Calculated results with some random noise added

Compound, Space group, Case, Theory, Remark, E_bind (> 0 is attractive) for neutral pair from neutral constituents [eV]
monoclinic HfO2, P21/c, Sn on Hf's site next to Sr on Hf's site, approximate DFT-HSE06, the host may rearrange around Sn_Hf–Sr_Hf(0); the host may rearrange around Sr_Hf(0), 0.34